Estimates, from a fitted model

# ML-estimated enthalpy of formation [eV/atom]; ML-estimated volume per atom [Å³]
Si3Rh: -0.15 14.5
PdPtS4: -0.33 18.4
Lu0.6Tm0.4S: -2.21 19.5
FePt2: -0.22 14.3
manganese diphosphide (MnP2): -0.46 13.3
Sc5Cr2F21: -3.87 15.0
Cd0.68Cu0.32AsO5.5H4: -1.21 10.3
Al2CuS4: -1.10 17.8
CdAg2: -0.06 17.9
Al13O4: -1.01 14.6
YbIn2 (P6_3/mmc): -0.49 26
La5Sn24: -0.42 28
TbFe10O2: -0.52 12.6
ErSeI (R-3m): -1.90 33
LiFeOF2: -2.49 10.3
Hf3Cu8GeSe6S6: -0.78 20